Predictions of a model fitted to DFT for materials that may not exist.

We ran an ML model of the study of a defect (r²SCAN, against HSE06's band edges) on an O-on-N antisite defect in YSr2SO5N in Cmc2_1 (remark: further charges may be stable) and found that its E_form (mid-gap Fermi level, growth conditions favoring the defect) is 1.0 eV.

We ran an ML model of the study of a defect (r²SCAN, against HSE06's band edges, with one trapped carrier's self-interaction removed) on a Cr-on-Ga substitution in TaGaAgLaO6 in P2_1 (remark: further charges may be stable) and found that its E_form (mid-gap Fermi level, growth conditions favoring the defect) is 0.2 eV.

When a vacant S site in Ga2TeS2 in I4_1md is calculated with ML-DD-RSH-CAM (remark: further charges may be stable), the charge-state transition level (0/-) referenced to the VBM is 2.4 eV.

We ran ML-r²SCAN+rVV10 with HSE06 band edges on the bixbyite-structured In2O3(110)/TiAl(101) interface and found that its ΦBn is -0.6 eV.